According to ML-r²SCAN+rVV10, amorphous Zn41Al24In18Ge17 oxide (remark: a learned potential made the glass) has a density of 5.03 g/cm³.
At the ML-r2SCAN level, tetragonal SrPtO3 (P4mm, No. 99) (remark: without LO-TO splitting) shows a highest zone-center phonon of 653 cm⁻¹.
At the ML-r2SCAN level, tetragonal CuInGe2As4 (I-4, No. 82) shows a plasma frequency of 0.96 eV.
At the ML-r²SCAN+rVV10 with HSE06 band edges level, Sb on Se's site in ZrSe3 (P21/m) (in the growth that favours it most) (remark: further charges may be stable) shows a formation energy with Fermi level in mid gap of 1.70 eV.
At the ML-r2SCAN level, the (001) facet of monoclinic CuGaO (P21/m, No. 11) shows an adsorption energy of NH2 by r2SCAN of 0.17 eV.
According to ML-r2SCAN, VP4 on SiGe(001) has an interface energy of 1.05 J/m².
At the ML-HSE06 level, the (110) surface of FeV2O6 (P-1) (from the bulk band edges) shows an ionization energy of 7.22 eV.
According to ML-r2SCAN, largely disordered AlHf/a-Al2O3 (remark: a learned potential made the glass; this method failed a lab check) has an effective work function of 3.63 eV.
At the ML-r²SCAN+rVV10 level, monoclinic Ba2AgGaN (P21/m, No. 11) shows a formation energy of -0.50 eV per atom.
At the ML-r2SCAN level, Nb3Fe on amorphous HfO2 (remark: a learned potential made the glass; this method failed a lab check) shows an effective work function of 3.74 eV.
At the ML-r2SCAN level, a neutral Sb vacancy in PtZnSb (F-43m) (Sb-rich) shows a formation energy of 2.08 eV.
At the ML-r²SCAN+rVV10 with HSE06 band edges level, Al3Sc(111)/lithiophosphate-type Li3PO4(010) shows an electron barrier of 3.66 eV.
At the ML-r²SCAN+rVV10 level, the (110) facet of tetragonal AgAlSe2 (I-42d, No. 122) shows an ionization energy of 6.10 eV.
At the ML-r²SCAN+rVV10 with HSE06 band edges level, Pd(001) on KBr(001) (rock salt structure) shows an electron barrier of 2.27 eV.
At the ML-r²SCAN+rVV10 with HSE06 band edges level, monolayer MoS2 on In(001) (remark: this method failed a lab check) shows an electron barrier of 0.34 eV.
According to ML-r²SCAN+rVV10, Ni(111)/olivine-type BeAl2O4(100) (remark: this method failed a lab check) has a work of separation of 1.77 J/m².
At the ML-r2SCAN level, orthorhombic AlIn3Ga2N6 (Pna21, No. 33) shows a hole mass of 1.41 m_e.
According to ML-r2SCAN, the (20-21) facet of hexagonal Ca3OsRu2O9 (P-62m, No. 189) has a surface energy of 1.36 J/m².
At the ML-r2SCAN level, orthorhombic Ca5SrGe6 (Immm, No. 71) shows a shear modulus of 31.6 GPa.
According to ML-HSE06 with spin-orbit coupling where it matters, over all directions, orthorhombic CaYInO4 (Pmn21, No. 31) has an electron effective mass of 0.43 electron masses.
According to ML-r²SCAN with hybrid band edges, the interface between a-Y0.6Be0.4O1.3 and In2AsP (remark: a learned potential made the glass; this method failed a lab check) has an electron barrier of 3.19 eV.
At the ML-r2SCAN level, largely disordered Hf3Ca on amorphous ZrO2 (remark: a learned potential made the glass) shows a unrelaxed work of separation of 4.75 J/m².
At the ML-r2SCAN level, the a-SiO2/a-HfO2 heterostructure with a ternary oxide interlayer of 75 cation% W and 25 cation% Ra (remark: a learned potential made the glass; this method failed a lab check; the HfO2 is largely crystalline) shows a threshold shift of -0.630 V.
According to ML-r2SCAN, Cu3Au/a-Al2O3, with 4.5 O/nm² at the interface (remark: a learned potential made the glass) has a unrelaxed work of separation of 2.37 J/m².